This document contains no calculations or measurements, only machine-learned estimates of what each named method would give. Some random noise has been added.

The ML-predicted r2SCAN number for the dopant segregation energy of TiIr (relaxed from COD 1523519) on Ge(001) with the Ga_Ge substitutional defect at the interface (remark: an idealized interface) is -0.6 eV.
The entry for the Ru interstitial at the interface of Si(001) with an overlayer of Er5Si3 (Mn5Si3 type) (remark: an idealized interface) records the ML-predicted r2SCAN best-site segregation energy as -2.51 eV.
For the Sb/Si(110) heterointerface hosting the Mo interstitial (remark: an idealized interface), the segregation energy per dopant atom at the ML-predicted r2SCAN level of theory is -0.4 eV.
Within the ML-predicted r2SCAN approximation, the interfacial dopant segregation energy for an interstitial Cl atom at the plane of contact between Ga (α-gallium) and Si(111) (remark: an idealized interface) takes the value about -4.28 eV.
In this work, the minimum segregation energy (interface minus semiconductor interior, at the most favourable site) for an interstitial Cr atom in the interfacial region of NiSi2 (fluorite type)/Ge(111) (remark: an idealized interface) at the ML-predicted r2SCAN level is about -3.3 eV.
For Mg on a host lattice site at the interface of Pd2Si on SiGe(110) (remark: an idealized interface), we find the ML-predicted r2SCAN best-site segregation energy (interface minus semiconductor interior) to be -2.5 eV.
Question: For Mg at a site normally held by Si at the interface that Si(110) forms with Pb (remark: an idealized interface), what is the segregation energy (dopant energy at the best interface site minus that inside the semiconductor) in ML-predicted r2SCAN? Answer: -1.9 eV.
The ML-predicted r2SCAN prediction for the segregation energy (energy change on moving the dopant from inside the semiconductor to its most stable interface site) of the Nb interstitial at the plane of contact between LaCu2 (relaxed from COD 1524225) and Si(001) (remark: an idealized interface) is -2.2 eV.
